Estimates from a network trained on simulations for known or invented materials.

Formula; Symmetry; System; Method; Remark; Result
Ag7Mg2Ba3; #166; -; ML-r²SCAN; -; estimated energy band gap 0.00 eV
Ga2Hf5C3; #166; Ga/Hf site exchange, charge: 0; ML-r²SCAN; -; E_f (close antisite pair) 5.09 eV
Fe4SrO7; #163; -; ML-r2SCAN+U and HSE06; -; high-frequency relative permittivity 4.56
LuTaO4; C2/c; Mg on Lu's site, in the growth that favours it most; ML-r2SCAN with HSE06 band edges; further charges may be stable; formation energy (E_F = E_g/2) 0.37 eV
LiH3As2O7; #12; neutral V(H), hydrogen chemical potential at its upper limit; ML-r²SCAN; -; formation energy E_f 3.45 eV
La4B6O15; #15; neutral V(La), lanthanum chemical potential at its upper limit; ML-r²SCAN; -; formation energy E_f 14.35 eV
Hf3Ge2C2; #187; (0001) face; ML-RPBE; -; RPBE ΔE_ads(*N) -0.29 eV
In7ScO12; #146; -; ML-r²SCAN; without LO-TO splitting; maximum zone-center phonon frequency (no LO-TO splitting) 637 cm^-1